Approximate values from a learned model for known or invented materials (not simulated directly).

## Ag2MgSiTe4 in I-42m, P on Te's site
an ML model of the study of a defect (r2SCAN+rVV10, against HSE06's band edges) results
remark: further charges may be stable
formation energy of the defect with the Fermi level at mid-gap, under growth conditions that favour it: 0.96 eV

## GaIn₅S₇ in P2₁/m, cobalt incorporated on the sulfur sublattice, Δμ at the growth limit of lowest defect ΔH_f
ML-r2SCAN with HSE06 band edges results
remark: further charges may be stable
formation energy ΔE_f with the Fermi level at the center of the bandgap: 1.88 eV

## Bi₂S₃ (bismuth sulphide) in C2/m, nickel incorporated on the sulfur sublattice, Δμ at the growth limit of lowest defect ΔH_f
ML-r2SCAN+rVV10 with HSE06 band edges results
remark: further charges may be stable
formation energy ΔE_f with the Fermi level at the center of the bandgap: 0.89 eV

## BaLiAs in P4/nmm, boron incorporated on the arsenic sublattice, Δμ at the growth limit of lowest defect ΔH_f
ML-r2SCAN+rVV10 with HSE06 band edges results
remark: further charges may be stable
formation energy ΔE_f with the Fermi level at the center of the bandgap: 2.81 eV

## MgCa₂Li₄Ge₂N₆ in C2/m, hydrogen interstitial, Δμ at the growth limit of lowest defect ΔH_f
ML-r2SCAN with HSE06 band edges results
remark: further charges may be stable
formation energy ΔE_f with the Fermi level at the center of the bandgap: 1.13 eV

## BiTaO4 in Pnna, Cl on O's site, in the growth that favours it most
ML-r2SCAN with HSE06 band edges results
remark: further charges may be stable
formation energy ΔE_f with the Fermi level at the center of the bandgap: 1.26 eV

## SiS₂O₈ in C2/m, sodium interstitial
an ML model of the study of a defect (r2SCAN, against HSE06's band edges) results
remark: further charges may be stable
formation energy of the defect with the Fermi level at mid-gap, under growth conditions that favour it: 1.35 eV

## HfIn₂ZnAs₄ in I-42m, hydrogen interstitial
an ML model of the study of a defect (r2SCAN+rVV10, against HSE06's band edges) results
remark: further charges may be stable
formation energy of the defect with the Fermi level at mid-gap, under growth conditions that favour it: 1.55 eV

## TaInSr₂O₆ in I4/m, tantalum vacancy defect, Δμ at the growth limit of lowest defect ΔH_f
ML-r2SCAN with HSE06 band edges results
remark: further charges may be stable
formation energy ΔE_f with the Fermi level at the center of the bandgap: 3.75 eV

## AlGa₂InO₆ in C2/c, iron interstitial
an ML model of the study of a defect (r2SCAN, against HSE06's band edges) results
remark: further charges may be stable
formation energy of the defect with the Fermi level at mid-gap, under growth conditions that favour it: 0.91 eV

## HgV2O6 in Cmce, interstitial H, in the growth that favours it most
ML-r2SCAN with HSE06 band edges results
remark: further charges may be stable
formation energy ΔE_f with the Fermi level at the center of the bandgap: -0.14 eV

## Li5TaO5 in C2/m, Mg on Li's site, in the growth that favours it most
ML-r2SCAN with HSE06 band edges results
remark: further charges may be stable
formation energy ΔE_f with the Fermi level at the center of the bandgap: -0.93 eV

## ordered Mg₀.₇₅Zn₀.₂₅O in Cm, aluminum incorporated on the zinc sublattice, Δμ at the growth limit of lowest defect ΔH_f
ML-r2SCAN with HSE06 band edges results
remark: further charges may be stable
formation energy ΔE_f with the Fermi level at the center of the bandgap: -0.80 eV

## In₄CdP₄Se in R3m, selenium vacancy defect, Δμ at the growth limit of lowest defect ΔH_f
ML-r2SCAN with HSE06 band edges results
remark: further charges may be stable
formation energy ΔE_f with the Fermi level at the center of the bandgap: 1.06 eV

## SnCdAg₂Se₂S₂ in C2, hydrogen interstitial
an ML model of the study of a defect (r2SCAN+rVV10, against HSE06's band edges) results
remark: further charges may be stable
formation energy of the defect with the Fermi level at mid-gap, under growth conditions that favour it: 1.07 eV

## InSiS₃ in C2/m, arsenic incorporated on the sulfur sublattice, Δμ at the growth limit of lowest defect ΔH_f
ML-r2SCAN+rVV10 with HSE06 band edges results
remark: further charges may be stable
formation energy ΔE_f with the Fermi level at the center of the bandgap: 0.86 eV